Surrogate-model predictions

ML-estimated r²SCAN+rVV10 predicts that Pd(110) on SrSe(100) (remark: this method failed a lab check: work of separation) has a work of separation of 1.5 J/m².
ML-estimated r²SCAN+rVV10 gives LaZn(110) on monoclinic HfZrO4(001) [ferroelectric hafnia (100)] (remark: this method failed a lab check: work of separation) a work of separation of 1.7 J/m².